Estimates for ideal, clean interfaces

Formula; Method; Remark; Work of separation [J m⁻²]
CrB-structured TaB(111) with a Re(0001) overlayer; ML-r²SCAN+rVV10; this method has passed no lab check, and failed one on pairs that react; 5.12
tetragonal RbAgO(110) covered by tetragonal ZrSiO4(110); ML-r²SCAN+rVV10; -; 0.44